| crystal | symmetry | case | theory | remark | result |
|---|---|---|---|---|---|
| Mg4(BH4)(BO3)2F | C2/c, No. 15 | - | ML-r2SCAN+rVV10 | without LO-TO splitting | top optical phonon 2553 cm⁻¹ |
| Na7Ga7Bi4Se16S | C2/m, No. 12 | - | ML-r2SCAN+rVV10 | - | bulk modulus 33 GPa |
| Hg2SnSiP4 | I-4, No. 82 | - | ML-r2SCAN | - | bulk modulus 74 GPa |
| BaCaHfPd9 | Amm2, No. 38 | (010) slab | ML-r2SCAN | - | surface energy 1.1 J/m² |
| nickel disilicide (110)/single-layer lead iodide junction | - | - | ML-r2SCAN+rVV10 | - | unrelaxed work of separation 0.3 J/m² |
| ZnSn2Bi | R3m | - | ML-r2SCAN+rVV10 | - | estimated band gap 0.0 eV |
| V8N(100)/bismuth trifluoride (101) | - | - | ML-r2SCAN+rVV10 with HSE06 band edges | this method failed a lab check | electron barrier 1.6 eV |
| Ca3FeN3 | P63/m, No. 176 | - | ML-r2SCAN+U and HSE06 | - | static permittivity 14 |
| niobium diantimonide (001) on top of ruthenium(10-10), lattice match 4 | - | - | ML-r2SCAN+rVV10 | this method failed a lab check | work of separation 4.1 J/m² |
| Ba2Pd3O8 | R-3m, No. 166 | (0001) slab, from the bulk band edges | ML-r2SCAN | - | ionization potential 2.2 eV |
| Ba2Pd5As2 | P4/mmm | (001) surface | ML-BEEF-vdW, on RPBE's structures | - | adsorption energy of H by BEEF-vdW 0.0 eV |
| In0.9375Al0.0625As0.9375Sb0.0625/aluminum antimonide heterostructure, (001) orientation, at the in-plane lattice constant of GaSb | - | - | ML-HSE06 + spin-orbit coupling | this method failed a lab check | hole barrier from the first layer into the second -0.2 eV |
| Mn2NiSn3 | Cmmm, No. 65 | - | ML-r2SCAN | - | estimated band gap 0.0 eV |
| monolayer PtTe2 on WSi2(110) | - | - | ML-r2SCAN+rVV10 with HSE06 band edges | this method failed a lab check | electron barrier 0.8 eV |
| ZrPt3/gallium antimonide (001) | - | - | ML-r2SCAN with HSE06 band edges | this method failed a lab check | electron barrier 0.4 eV |
| GeS2 | P42/nmc, No. 137 | N at the S position | ML-HSE06 | further charges may be stable | transition level above valence band (0/-1) 1.1 eV |
| a-Mg–Si–Te (52 at.% Mg, 15 at.% Si and 33 at.% Te) | - | - | ML-r2SCAN with HSE06's shift | a learned potential made the glass; this method failed a lab check | estimated Tauc gap 2.0 eV |
| WNi4/CdZnTe2(001) | - | - | ML-r2SCAN with HSE06 band edges | this method failed a lab check | electron barrier 0.9 eV |
| La4W3 | Im-3m, No. 229 | - | ML-r2SCAN | - | resistivity at 300 K 129 μΩ cm |
| amorphous Y84As16 oxynitride with 24% N | - | - | ML-r2SCAN | a learned potential made the glass | formation energy -2.8 eV/atom |
| NbVGaC | P-3m1, No. 164 | - | ML-r2SCAN | - | energy of formation -0.6 eV per atom |
| Ga0.8125In0.1875P/Mg0.125Zn0.875Se heterostructure, (001) orientation, at the in-plane lattice constant of In0.1875Ga0.8125P | - | - | ML-HSE06 + spin-orbit coupling | this method failed a lab check | electron barrier from the first layer into the second -0.2 eV |
| titanium diboride (10-12)/TmNiSb(100), lattice match 3 | - | - | ML-r2SCAN+rVV10 with HSE06 band edges | this method failed a lab check; 4f levels left out | electron barrier 0.2 eV |
| Rb2P3(111)/SiGe(110) interface | - | - | ML-r2SCAN+rVV10 with HSE06 band edges | - | valence offset (film less substrate) -0.3 eV |
| SrMgMo6S8 | P1, No. 1 | (10-1) slab | ML-r2SCAN+rVV10 | - | ionization potential 4.7 eV |
| Rb6SiSb2Pt3 | Fm-3m, No. 225 | - | ML-r2SCAN+rVV10 | - | estimated band gap 0.8 eV |
| In(101) on PtSi(011) (MnP structure) | - | - | ML-r2SCAN+rVV10 | this method failed a lab check | work of separation 1.6 J/m² |
| amorphous Ag46In35Ca19 oxide | - | - | ML-r2SCAN+rVV10 | a learned potential made the glass | formation energy -1.5 eV/atom |
| AlZn14Cu7F57 | P-4m2, No. 115 | - | ML-r2SCAN | - | energy of formation -2.2 eV per atom |
| Zn4TeSeS2 | I-42m, No. 121 | vacancy on the Zn sublattice | ML-r2SCAN+rVV10 with HSE06 band edges | further charges may be stable | transition level above valence band (0/-1) 0.6 eV |
| Zn2TiO4 | P4322 | - | ML-r2SCAN+rVV10 | - | energy of formation -2.4 eV per atom |
| a-La–Ge–Se (18 at.% La, 30 at.% Ge and 52 at.% Se) | - | - | ML-r2SCAN with HSE06's shift | a learned potential made the glass; this method failed a lab check | estimated Tauc gap 1.6 eV |